Approximate values from a learned model for materials that may not exist (not simulated directly)

| Formula | Space group | Case | Functional | Remark | Result |
|---|---|---|---|---|---|
| Ca4Mg3ZnTe6S2 | P21/m | temperature: 300 | ML-r²SCAN+rVV10 | - | κL (avg., isotopically pure, 300 K, r2SCAN-BTE) 1.19 W/(m K) |
| B14H18N4Ru4S2 | P-1 | - | ML-r²SCAN+rVV10 | - | effective mass of a hole (m*h) 6.5 m₀ |
| film of W(110) on Sr-terminated cubic perovskite-structured SrMoO3(001) | - | - | ML-r²SCAN+rVV10 | this method failed a lab check | interfacial cleavage energy 1.46 J m-2 |
| BaCaAg2P2 | P-3m1 | - | ML-DFT-r2SCAN | without LO-TO splitting | highest phonon wavenumber at q = 0 (without LO–TO splitting) 249 cm⁻¹ |
| BaZrO3/Pb0.5Sr0.5ZrO3 heterostructure on a (001) SrHfO3 substrate | - | - | an ML model of a dielectric-dependent hybrid with spin–orbit coupling | this method failed a lab check | conduction band discontinuity ΔEc (positive if higher in Sr0.5Pb0.5ZrO3) 0.18 eV |
| Fr2Cu3Au3O4 | P-1 | (001) surface plane | ML-r²SCAN+rVV10 | - | E_surf 0.32 J m-2 |
| a-In0.63Ge0.26W0.11O1.795 | - | - | ML-DFT-r2SCAN | a learned potential made the glass | low-frequency dielectric constant 14.0 |
| VRhPt2 | I-4m2 | - | ML-DFT-r2SCAN | - | shear modulus 125 GPa |
| amorphous Si57La30Y13 oxide | - | - | ML-DFT-r2SCAN | a learned potential made the glass | formation energy E_f -3.30 eV/atom |
| Zr2O | P-31m | (2-1-12) surface plane | ML-DFT-r2SCAN | - | r²SCAN adsorption energy of CH3 -0.45 eV |
| NbO(AsO4) | P4/n | - | ML-DFT-r2SCAN | - | average electron effective mass 1.08 m₀ |
| Ti in Ir at 800 K | - | - | ML-DFT-r2SCAN | - | ΔG_seg (bulk → GB) -0.20 eV |
| Tl2Hg3Se4 | C2/c | Si_Se, in the growth that favours it most | ML-r²SCAN with HSE06 band edges | further charges may be stable | energy of defect formation with the Fermi level at the gap centre 2.91 eV |
| TbIBr2 | C2/m | - | ML-r²SCAN+rVV10 | - | shear modulus 6.9 GPa |
| CsLaS2 | P63/mmc | - | ML-r²SCAN+rVV10 | - | B0 41.5 GPa |
| P63/mmc NbSe2(0001) contact on Cmme Pb2OClF(001), lattice match 4 | - | - | ML-r²SCAN+rVV10 with HSE06 band edges | this method failed a lab check | electron Schottky barrier 2.20 eV |